ML estimates for known or invented materials (not simulated directly)

[ML-r²SCAN] TaAg3Ge2 in C2/m: plasma frequency = 2.99 eV
[ML-r²SCAN+rVV10] Lu3Zr2Bi3 in P63/mcm: plasma frequency = 2.56 eV
[ML-r²SCAN] NiPt2Zn3 in Cmmm: plasma frequency = 6.37 eV
[ML-r²SCAN] Co3Ir3Pt2 in Pm-3m: plasma energy ħω_p (r2SCAN) = 5.15 eV
[ML-r²SCAN] Ti8O13 in C2/m: plasma frequency = 1.20 eV
[ML-r²SCAN] Sc2Pt3Al9 in P21/c: plasma frequency = 2.76 eV
[ML-r²SCAN+rVV10] NiGa2Te4 in P-42m: plasma frequency = 1.57 eV
[ML-r²SCAN] Ca3Ga2SiAs3Ir6 in P4/nmm: plasma frequency = 3.50 eV
[ML-r²SCAN+rVV10] AuTaSbS5 in P1: plasma frequency = 1.69 eV
[ML-r²SCAN] La10TiNi23SnIr in I4/mmm: plasma frequency = 1.87 eV
[ML-r²SCAN] PtInGa3 in P21/m: plasma frequency = 5.65 eV
[ML-r²SCAN] Rh2ZrGa in I4/m: plasma frequency = 4.18 eV
[ML-r²SCAN] Ta15Ga3Si3BC6 in C2/m: plasma frequency = 2.86 eV
[ML-r²SCAN] Au5Ga2Sn2 in C2/m: plasma frequency = 5.56 eV
[ML-r²SCAN] Y6Ir2O in P21/c: plasma energy ħω_p (r2SCAN) = 1.62 eV
[ML-r²SCAN+rVV10] Y2Zr2CN3 in R-3m: plasma frequency = 4.78 eV